These calculated values have been blurred a little, so none is exact

Formula & Symmetry & Case & Functional & Remark & Result \\
\hline
3C-SiC & - & Al_Si-Al_Si & approximate HSE06 & - & pair binding energy (> 0 is attractive) for (Al_Si-Al_Si)⁻² from Al_Si⁻¹ + Al_Si⁻¹ -0.44 eV \\
α-Al2O3 & - & C_O-Hf_Al & approximate HSE06 & - & pair binding energy (> 0 is attractive) for neutral pair from neutral constituents 3.98 eV \\
ordered Hf0.5Zr0.5O2 & Pc & Ga_Hf-Ta_Hf, an ordered alloy & approximate HSE06 & the host may rearrange around Ga_Hf–Ta_Hf(+2); the host may rearrange around Ga_Hf(+1) & pair binding energy (> 0 is attractive) for (Ga_Hf-Ta_Hf)⁺² from Ga_Hf⁺¹ + Ta_Hf⁺¹ 0.56 eV \\
C & Fd-3m & O on C's site next to Sn on C's site & approximate HSE06 & - & pair binding energy (> 0 is attractive) for (O_C-Sn_C)⁻² from O_C⁻² + Sn_C⁰ 4.92 eV \\
monoclinic HfO2 & P2_1/c & C_O-Ti_Hf & approximate HSE06 & some electrons of C_O–Ti_Hf(-3) may be the host's own & pair binding energy (> 0 is attractive) for (C_O-Ti_Hf)⁻³ from C_O⁻² + Ti_Hf⁻¹ -0.1 eV \\
low quartz (SiO2) & - & Sn_Si-F_i & approximate HSE06 & Sn_Si–F_i can rearrange into a lower defect; F_i can rearrange into a lower defect & pair binding energy (> 0 is attractive) for (Sn_Si-F_i)⁻¹ from Sn_Si⁰ + F_i⁻¹ 1.15 eV \\
Ge-I & - & C_Ge-N_Ge & approximate HSE06 & - & pair binding energy (> 0 is attractive) for EF at the CBM 0.6 eV \\
anatase TiO2 & - & H_i-H_i & approximate HSE06 & - & pair binding energy (> 0 is attractive) for neutral pair from neutral constituents -0.2 eV \\
c-In2O3 & - & Sn_In-F_i & approximate HSE06 & F_i can rearrange into a lower defect & pair binding energy (> 0 is attractive) for (Sn_In-F_i)⁰ from Sn_In⁺¹ + F_i⁻¹ 0.52 eV \\
beta-Si3N4 & - & V_N-H_i & approximate HSE06 & the host may rearrange around v_N–H_i(0) & pair binding energy (> 0 is attractive) for (V_N-H_i)⁰ from V_N⁻¹ + H_i⁺¹ 3.24 eV \\
w-AlN & - & C_N-Ga_Al & approximate HSE06 & C_N–Ga_Al(+5) may not be converged; C_N(+5) may not be converged & pair binding energy (> 0 is attractive) for EF at the VBM 0.85 eV \\
diamond cubic Si & Fd-3m & S on Si's site next to S on Si's site & approximate HSE06 & - & pair binding energy (> 0 is attractive) for (S_Si-S_Si)⁺² from S_Si⁺¹ + S_Si⁺¹ 2.73 eV \\
monoclinic ZrO2 & - & Sc_Zr-Si_Zr & approximate HSE06 & the host may rearrange around Sc_Zr–Si_Zr(+2); the host may rearrange around Sc_Zr(+1) & pair binding energy (> 0 is attractive) for Fermi level at the host's own trapped hole's level 0.32 eV \\
beta-Ga2O3 & - & N_O-H_i & approximate HSE06 & N_O–H_i(+5) may not be converged & pair binding energy (> 0 is attractive) for (N_O-H_i)⁺⁵ from N_O⁺⁴ + H_i⁺¹ -0.96 eV \\
cubic Sc2O3 & - & Mg_Sc-Zr_Sc & approximate HSE06 & - & pair binding energy (> 0 is attractive) for neutral pair from neutral constituents 4.69 eV \\
cuprite (Cu2O) & - & V_Cu-H_i & approximate HSE06 & the host may rearrange around v_Cu(0) & pair binding energy (> 0 is attractive) for EF at the VBM 2.24 eV \\